# Surrogate-model predictions for real and hypothetical materials (not calculations)

ML-r2SCAN predicts that the Zr5TaSi4(130) surface (#83) has a surface energy γ of 2.22 J/m^2.

ML-r2SCAN predicts that MoFe2Cr3N (#123) has a bulk elastic modulus of 178 GPa.

ML-r²SCAN, quasi-harmonic to first order predicts that Ni3B (#82) has a r2SCAN-calculated average linear thermal expansivity at T = 300 K of 10.3 10⁻⁶/K.

ML-r2SCAN gives the (100) surface of Ba6TiO8 (Fm-3m) a surface energy γ of 0.37 J/m^2.

ML-r2SCAN predicts that a neutral nitrogen vacancy defect (VN) in ScZn3N3 (#194) (N-rich conditions) has a defect formation energy of 1.22 eV.

ML-r2SCAN gives BaPd2As2 (P4/mmm) a bulk elastic modulus of 66 GPa.

ML-r²SCAN+rVV10 predicts that amorphous Ti47Ta40Si9Ba4 oxide (remark: a learned potential made the glass) has a formation energy per atom of -3.15 eV atom⁻¹.

ML-RPBE predicts that the TaCu3O4(110) surface (#121) has an OH adsorption energy (RPBE) of 0.46 eV.

ML-r²SCAN+D4 gives the La3CaSe4(111) surface (#221) an E_vac − E_F of 2.92 eV.

ML-r2SCAN predicts that CeSi7O16 (#1) (remark: without LO-TO splitting) has a highest-frequency Γ mode without LO–TO splitting of 1225 cm⁻¹.

ML-r²SCAN+rVV10 gives non-crystalline Se-In-As (32 at.% In and 22 at.% As, balance Se) (remark: a learned potential made the glass) a Young modulus of 32.7 GPa.

ML-r²SCAN+rVV10 predicts that Ga2BaSe4 (#70) has a hole mass of 1.00 m_e.